Estimated by a model fitted to DFT

P63/mmc Ru(0001) on Fm-3m KCl(100) by ML-r²SCAN+rVV10 (remark: this method failed a lab check: work of separation) -> interfacial work of separation 0.5 J m-2
Ni(111) on SrO(110) (rock salt structure) by ML-r²SCAN+rVV10 (remark: this method failed a lab check: a work of adhesion's change between two substrates) -> interfacial work of separation 1.7 J m-2
film of bcc Mo(110) on cubic MgS(100) by ML-r²SCAN+rVV10 (remark: this method failed a lab check: work of separation) -> interfacial work of separation 1.5 J m-2
film of hexagonal WC(10-10) on tetragonal Ti2N(210) by ML-r²SCAN+rVV10 -> interfacial work of separation 5.2 J m-2
film of orthorhombic RuB2(110) on hexagonal Be(10-10) by ML-r²SCAN+rVV10 -> interfacial work of separation 3.7 J m-2
R-3c InF3(01-12) on P-3m1 Sm2O2S(0001) by ML-r²SCAN+rVV10 -> interfacial work of separation 1.5 J m-2
I4/mmm Gd2BiO2(001) on Fm-3m CoSi2(111) by ML-r²SCAN+rVV10 -> interfacial work of separation 2.5 J m-2
Fm-3m VN(100) on Pnma Ni2Si(001) by ML-r²SCAN+rVV10 -> interfacial work of separation 2.2 J m-2
P42/mnm Ti2N(110) on P-3m1 Hf2N2S(0001) by ML-r²SCAN+rVV10 (remark: this method failed a lab check: work of separation) -> interfacial work of separation 3 J m-2
Fm-3m HgPo(100) on Pm-3m Ni3Si(100) by ML-r²SCAN+rVV10 -> interfacial work of separation 2.7 J m-2
film of fcc Al(111) on tetragonal FeNi(001) by ML-r²SCAN+rVV10 -> interfacial work of separation 3.7 J m-2
film of cubic BaNbO3(100) on cubic ScPd3(100) by ML-r²SCAN+rVV10 -> interfacial work of separation 2.5 J m-2
R-3m RbLuS2(10-14) on P3121 GaPO4(10-10) by ML-r²SCAN+rVV10 -> interfacial work of separation 0.8 J m-2
P63/mmc MoS2(0001) on Cmc21 Ge2ON2(110) by ML-r²SCAN+rVV10 -> interfacial work of separation 0.4 J m-2
film of orthorhombic Ni2Ge(100) on cubic LuPd(100) by ML-r²SCAN+rVV10 -> interfacial work of separation 3.4 J m-2
film of rhombohedral SrSn2As2(0001) on rhombohedral ZnGeO3(0001) by ML-r²SCAN+rVV10 (remark: this method failed a lab check: work of separation) -> interfacial work of separation 0.5 J m-2
film of hexagonal GaS(0001) on post-perovskite CaPtO3(010) by ML-r²SCAN+rVV10 -> interfacial work of separation 0.7 J m-2
film of hexagonal Ho(0001) on CsCl-type HoHg(111) by ML-r²SCAN+rVV10 -> interfacial work of separation 2.5 J m-2
film of tetragonal CsAuCl3(001) on orthorhombic K2Se3(010) by ML-r²SCAN+rVV10 -> interfacial work of separation 0.4 J m-2
film of orthorhombic NiGe(101) on rhombohedral RbSmSe2(10-14) by ML-r²SCAN+rVV10 (remark: this method failed a lab check: work of separation) -> interfacial work of separation 1 J m-2
film of monoclinic BiSe2(10-1) on monoclinic ZrO2(110) by ML-r²SCAN+rVV10 -> interfacial work of separation 0.7 J m-2
Sb2O3(100) with a Sn(100) overlayer by ML-r²SCAN+rVV10 (remark: this method failed a lab check: a work of adhesion's change between two substrates) -> interfacial work of separation 0.2 J m-2
P63/mmc Mg(0001) on P63mc PbI2(0001) by ML-r²SCAN+rVV10 (remark: this method failed a lab check: work of separation) -> interfacial work of separation 0.2 J m-2
Fm-3m Al(111) on I4/mcm Ni2B(110) by ML-r²SCAN+rVV10 -> interfacial work of separation 4.3 J m-2
Pm-3n Nb3Au(111) on Pm-3n Nb3Sn(111) by ML-r²SCAN+rVV10 -> interfacial work of separation 4.4 J m-2
film of CsCl-type YbIn(111) on cubic Li3Sb(111) by ML-r²SCAN+rVV10 (remark: this method failed a lab check: work of separation) -> interfacial work of separation 1.1 J m-2
film of cubic V3Si(110) on orthorhombic BaZnF4(010) by ML-r²SCAN+rVV10 (remark: this method failed a lab check: work of separation) -> interfacial work of separation 1 J m-2
F-43m GaAs(110) on I4mm Pb2ZrTiO6(110) [perovskite (100)] by ML-r²SCAN+rVV10 -> interfacial work of separation 0.7 J m-2
film of orthorhombic Ba2PdF6(100) on tetragonal BiOI(001) by ML-r²SCAN+rVV10 -> interfacial work of separation 0.1 J m-2
film of hexagonal CdS(11-20) on rock-salt KI(110) by ML-r²SCAN+rVV10 -> interfacial work of separation 0.3 J m-2
film of cubic SrMg(111) on trigonal GeO2(10-10) by ML-r²SCAN+rVV10 (remark: this method failed a lab check: work of separation) -> interfacial work of separation 3.9 J m-2
β-gallia-type Ga2O3(010) with a Ta(110) overlayer by ML-r²SCAN+rVV10 (remark: this method failed a lab check: a work of adhesion's change between two substrates) -> interfacial work of separation 3.5 J m-2